Estimates from a network trained on simulations for materials that may not exist (not first-principles results):

With ML-r2SCAN, quasi-harmonic to first order, we obtain for Hf3Nb4N8 in P63/mmc an αV/3 at room temperature (r2SCAN) of 5.6 10⁻⁶/K. With an ML model of a dielectric-dependent hybrid + spin-orbit coupling, we obtain for the KTaO3/KNbxSb1−xO3 (x = 0.5) interface (substrate: BiAl0.25Sc0.75O3(001)) (remark: this method failed a lab check) a valence band discontinuity ΔEv (positive if higher in KTaO3) of 0.23 eV. With ML-r2SCAN with HSE06 band edges, we obtain for 6H-SiC(0001) covered by LaZn (remark: this method failed a lab check) an n-type Schottky barrier height of 0.98 eV. Calculations on La4Gd7S4N2O9 in P-1 with ML-DFT-HSE06 yield a predicted energy band gap of 1.11 eV. Calculations on Sc4ZnGe2Pd in P-3m1 with ML-DFT-r2SCAN yield a modulus of rigidity of 41.9 GPa. With ML-r2SCAN+rVV10, we obtain for the (10-14) face of Cs5AgBi2 in R-3m a surface energy γ of 0.27 J/m². With ML-r2SCAN+rVV10, we obtain for CoAl(110) on Ta-ended TaB2(0001) (aluminium diboride structure) (remark: this method failed a lab check) a work of interfacial separation per unit area of 5.03 J/m². Calculations on the (011) surface of SiO(SO3) in P21/c (from the bulk band edges) with ML-DFT-HSE06 yield an ionization potential (IP) of 9.02 eV. With an ML model of the study of a defect (r2SCAN+rVV10, against HSE06's band edges), we obtain for the point defect Li_Zn in GeZn2Se3 in Cc (remark: further charges may be stable) a formation energy of the defect with the Fermi level at mid-gap, under growth conditions that favour it of -0.17 eV. With ML-DFT-r2SCAN, we obtain for YLu3Nb7Ni14Ir7 in Pm a modulus of rigidity of 77 GPa. With ML-DFT-r2SCAN, we obtain for CsSr5Ni8Zn4Ge7P5 in P4mm a bulk elastic modulus of 55 GPa. Calculations on Nd5Mg2Ni3B15O35 in Pmc21 with ML-DFT-r2SCAN yield a bulk elastic modulus of 183 GPa. Calculations on Zr3Sc on top of a-Al2O3 with ML-DFT-r2SCAN (remark: a learned potential made the glass; this method failed a lab check) yield an effective work function (EWF) of 3.59 eV. Calculations on Ca2Mg4CuAu in Amm2 with ML-DFT-r2SCAN yield an intraband plasma frequency of 4.78 eV. Calculations on MnIn2TeO8 in P1 with ML-r2SCAN+U yield a bulk elastic modulus of 176 GPa. Calculations on Al3Ag5 in P4/mmm with ML-DFT-r2SCAN yield a predicted energy band gap of 0.00 eV. With ML-DFT-r2SCAN, we obtain for the (001) face of SrCaMgSi2O7 in Cmm2 an ionization potential (IP) of 4.98 eV. Calculations on the InAs1−xSbx (x = 0.3125)/MgS1−xTex (x = 0.6875) interface (substrate: GaSb(110)) with ML-HSE06 + spin-orbit coupling (remark: this method failed a lab check) yield a valence band discontinuity ΔEv (positive if higher in InAs0.6875Sb0.3125) of 1.27 eV. Calculations on K2HfI6 in P21/c with ML-r2SCAN+rVV10 yield a bulk elastic modulus of 12.6 GPa. With an ML model of the study of adsorption in HSE06 (starting from r2SCAN's structures), we obtain for the (100) surface of GdZr6ReO16 in I422 a HSE06-calculated fluorine adsorption energy ΔE_F of -1.20 eV. Calculations on the (110) face of SiON9 in P21/c with ML-r2SCAN+rVV10 yield a surface energy γ of 0.16 J/m². Calculations on Al6AsP5 in P31m with ML-r2SCAN+rVV10 yield a predicted energy band gap of 1.98 eV. With ML-r2SCAN+U, we obtain for LiMgVO4 in I-4 a mh of 8.3 m_0. With ML-DFT-HSE06, we obtain for Na3Ce2AgCl12 in R-3 a predicted energy band gap of 2.16 eV. With ML-r2SCAN+rVV10, we obtain for melt-quenched amorphous In0.57Zn0.29Ge0.14O1.43 (remark: a learned potential made the glass) an E-modulus of 100 GPa. Calculations on the interface between Ru(0001) and CoSi2(111) (fluorite type) with ML-r2SCAN+rVV10 (remark: this method failed a lab check) yield a work of interfacial separation per unit area of 4.46 J/m². With ML-r2SCAN+rVV10 with HSE06 band edges, we obtain for the interface between Sb(0001) and Al2O3(01−12) (corundum structure) an n-type Schottky barrier height of 4.69 eV. With ML-DFT-HSE06, we obtain for Na2FeS2 in Ibam an electronic contribution to the dielectric constant of 4.47. Calculations on the interface between Cu(111) and MoSi-terminated Mo5Si3(110) (W5Si3 type) with ML-r2SCAN+rVV10 (remark: this method failed a lab check) yield a work of interfacial separation per unit area of 3.62 J/m². Calculations on melt-quenched amorphous Te0.62Sn0.3Ga0.08O1.96 with ML-DFT-r2SCAN (remark: a learned potential made the glass) yield a static relative permittivity εr of 16.7. With ML-DFT-HSE06, we obtain for Cl on O's site in Sn(IO3)4 in P-1 (remark: further charges may be stable) a transition level ε(0/-1) measured from the VBM of 2.78 eV. Calculations on the (001) face of Ca4PdO6 in P1 with ML-RPBE yield a RPBE-calculated chlorine adsorption energy ΔE_Cl* of -0.55 eV.